Estimates, from a fitted model

The room-temperature ML-estimated bandgap of Ti0.4Sb0.5N0.6O1.5 is 2.64 electron volts.
If I recall correctly, Gd3Al7Pd2 (R-3m) has an ML-estimated a lattice parameter of 6.06 ångströms.
We take the ML-estimated bandgap of Ca3Ni(SeO3)4 to be 4.35 electron volts.
As a reference point, Al0.752In0.048Co6.32W0.88 has an ML-estimated bulk modulus of 200 gigapascals.
yeah Tb4S3N2 has an ML-estimated band gap of 2.19 eV
Note that the room-temperature ML-estimated IP of H6PdC4NCl12 is 7.15 electron volts.
Eu4Ru7As6 — ML-estimated characteristic Debye temperature: 249 kelvin
Recall: the ML-estimated highest phonon frequency of Gd3W(BrO2)3 is 761 cm-1.